Properties predicted by machine learning for materials that may not exist (not first-principles results).

- Ag5Ga2Mn6Se22Ta3Zn6 (100) (No. 12), from the bulk band edges: ML-DFT-HSE06 electron affinity (EA) 4.05 eV
- SiSe2 (P21/c), As on Se's site, in the growth that favours it most: ML-r2SCAN+rVV10 with HSE06 band edges (remark: further charges may be stable) formation energy E_f of the defect with charge -1 for a Fermi level at the top of the valence band 2.68 eV